The point defect V_Fe in iron hafnium selenide Fe₂HfSe₄ (space group C2/m, #12) (in the growth environment that most promotes this defect) was studied in ML-r²SCAN+rVV10 with HSE06 band edges (remark: further charges may be stable), where its defect formation energy at mid-gap equals 0.03 eV.
Within ML-r²SCAN with HSE06 band edges, the point defect V_S in BiHgSbS₄ (space group C2/m, #12) (in the growth environment that most promotes this defect) (remark: further charges may be stable) is found to have a defect formation energy at mid-gap of 0.49 eV.
The point defect Cl_O in CeO₂ (cerium(IV) oxide) (space group Fm3̄m, #225) (in the growth environment that most promotes this defect) was studied in ML-r²SCAN with HSE06 band edges (remark: further charges may be stable), where its defect formation energy at mid-gap equals 1.50 eV.
The point defect Li_Mg in magnesium beryllium telluride MgBe₄Te₅ (space group R3m, #160) (in the growth environment that most promotes this defect) was studied in ML-r²SCAN+rVV10 with HSE06 band edges (remark: further charges may be stable), where its defect formation energy at mid-gap equals -0.53 eV.
The point defect Bi_As in barium strontium arsenide Ba₂SrAs₄ (space group Fdd2, #43) (in the growth environment that most promotes this defect) was studied in ML-r²SCAN+rVV10 with HSE06 band edges (remark: further charges may be stable), where its defect formation energy at mid-gap equals 0.42 eV.
Within ML-r²SCAN with HSE06 band edges, the point defect Mgᵢ in magnesium zinc oxide MgZn₂O₃ (space group Imm2, #44) (in the growth environment that most promotes this defect) (remark: further charges may be stable) is found to have a defect formation energy at mid-gap of 1.54 eV.
Within ML-r²SCAN with HSE06 band edges, the point defect Ag_Mn in MnCN₂ (manganese(II) carbodiimide) (space group R3̄m, #166) (in the growth environment that most promotes this defect) (remark: further charges may be stable) is found to have a defect formation energy at mid-gap of 1.83 eV.
Within ML-r²SCAN with HSE06 band edges, the point defect Nb_W in calcium barium tungsten oxide Ca₂BaWO₆ (space group P2₁/c, #14) (in the growth environment that most promotes this defect) (remark: further charges may be stable) is found to have a defect formation energy at mid-gap of 0.45 eV.
Within an ML model of the study of a defect (r²SCAN, against HSE06's band edges, with one trapped carrier's self-interaction removed), the point defect Hᵢ in BP (boron monophosphide) (space group F4̄3m, #216) (remark: further charges may be stable) is found to have a defect formation energy at mid-gap under the most favorable growth conditions of 3.33 eV.
The point defect v_V in V₂OCl₄ (space group P1̄, #2) (in the growth environment that most promotes this defect) was studied in ML-r²SCAN with HSE06 band edges (remark: further charges may be stable), where its defect formation energy at mid-gap equals 2.47 eV.
The point defect N_Se in La₄O₄SeS₂ (space group Amm2, #38) was studied in an ML model of the study of a defect (r²SCAN, against HSE06's band edges, with one trapped carrier's self-interaction removed) (remark: further charges may be stable), where its defect formation energy at mid-gap under the most favorable growth conditions equals 2.83 eV.
Within ML-r²SCAN with HSE06 band edges, Bi on Ba's site in BaSe4O9 (space group C2/c) (in the growth that favours it most) (remark: further charges may be stable) is found to have a defect formation energy at mid-gap of 1.15 eV.
The point defect V_Rb in rubidium potassium silver arsenide RbK₂Ag₃As₂ (space group R3̄m, #166) (in the growth environment that most promotes this defect) was studied in ML-r²SCAN+rVV10 with HSE06 band edges (remark: further charges may be stable), where its defect formation energy at mid-gap equals 0.54 eV.
The point defect O_N in Al₅C₃N (space group P6₃/mmc, #194) (in the growth environment that most promotes this defect) was studied in ML-r²SCAN with HSE06 band edges (remark: further charges may be stable), where its defect formation energy at mid-gap equals 0.03 eV.
Within an ML model of the study of a defect (r²SCAN, against HSE06's band edges), the point defect Ni_Si in CdSiN₂ (space group Pna2₁, #33) (remark: further charges may be stable) is found to have a defect formation energy at mid-gap under the most favorable growth conditions of 3.94 eV.
The point defect C_H in C₁₂H₁₂Br₂CdN₄O₆ (space group Fdd2, #43) (in the growth environment that most promotes this defect) was studied in ML-r²SCAN with HSE06 band edges (remark: further charges may be stable), where its defect formation energy at mid-gap equals 1.58 eV.